Learned estimates of DFT results for materials that may not exist:

[an ML model of a dielectric-dependent hybrid + SOC] LaY0.5Al0.5O3/BaZrO3 heterojunction, coherently strained to (001)-oriented SrZr0.75Sn0.25O3 (remark: this method failed a lab check): conduction band step from the first layer to the second layer = -1.75 eV
[ML-r2SCAN+rVV10] Ba0.75La0.25Ox glass (remark: a learned potential made the glass): formation energy E_f = -3.01 eV/atom
[ML-HSE06 + SOC] GaSb/In0.25Al0.75As on InAs(001) (remark: this method failed a lab check): valence band step from the second layer to the first layer = 0.79 eV
[ML-DD-RSH-CAM] Cu2MgSnTe4 (#121), N dopant on a Te site (remark: further charges may be stable): (-/0) CTL above the VBM = 0.08 eV